Neural-network predictions for real and hypothetical materials (not calculations):

half-Heusler TmNiBi was studied in ML-r2SCAN, where its ε(0) equals 22.5.
BaLa4Ti4O15 (P-3, no. 147) was studied in ML-r2SCAN, where its ε(0) equals 73.
Within ML-r2SCAN and r2SCAN+rVV10, Sr2Ho2Sc2In2Se11 (P-1, no. 2) is found to have an ε(0) of 15.9.
ordered Rb0.5Li0.5NH2 (Pnma, no. 62) was studied in ML-r2SCAN and r2SCAN+rVV10, where its ε(0) equals 7.8.
Within ML-r2SCANh, TbHoCr4Sb2O12 (C2/c, no. 15) is found to have an ε(0) of 20.0.
Within ML-HSE06, Ti9Al8Ge5S24O16 (P-4m2) is found to have an ε(0) of 12.3.
Within ML-r2SCAN+U and HSE06, LaCuRuO5 (P2, no. 3) is found to have an ε(0) of 20.7.
Within ML-r2SCAN, HgH14C16BrN3O3 (P2_1, no. 4) is found to have an ε(0) of 4.51.
LiInSi (F-43m, no. 216) was studied in ML-r2SCAN, where its ε(0) equals 21.3.
Within ML-r2SCANh, Sr21Al14C2N30 (P1) is found to have an ε(0) of 15.5.
LuZnGaO4 (P2/m, no. 10) was studied in ML-r2SCANh, where its ε(0) equals 12.9.
Within ML-r2SCANh, Na10Hf5Te3S2O30 (P1, no. 1) is found to have an ε(0) of 14.8.
SbSe2 (C2/m, no. 12) was studied in ML-r2SCAN and r2SCAN+rVV10, where its ε(0) equals 84.
Within ML-PBEsol+U, SrFeNbO5 (P-1, no. 2) is found to have an ε(0) of 23.5.
BaAgCuGeSe4 (I-4) was studied in ML-r2SCAN and r2SCAN+rVV10, where its ε(0) equals 12.8.
HfOSe (P2_13, no. 198) was studied in ML-r2SCANh, where its ε(0) equals 16.3.
Within ML-r2SCAN+rVV10, Y2Sn3Te6 (C2/m) is found to have an ε(0) of 76.
Sr2CuScO4 (P4/mmm, no. 123) was studied in ML-r2SCAN0, where its ε(0) equals 15.0.
Li2SrCu(PO4)2 (P-3) was studied in ML-r2SCAN, where its ε(0) equals 8.2.
Within ML-r2SCAN, ordered K1.5Li0.5HfS3 (C2/m, no. 12) is found to have an ε(0) of 16.2.
Within ML-r2SCAN, ordered Ba0.75Sr0.25Al0.5Ga1.5O4 (C2/c, no. 15) is found to have an ε(0) of 11.2.
CaTi3(BO3)4 (C2, no. 5) was studied in ML-r2SCAN+U and HSE06, where its ε(0) equals 13.3.
ordered Si0.5Sn0.5Ag4Se4 (P-1, no. 2) was studied in ML-r2SCAN, where its ε(0) equals 16.2.
Within ML-r2SCANh, KLiCrO4 (Cc, no. 9) is found to have an ε(0) of 5.73.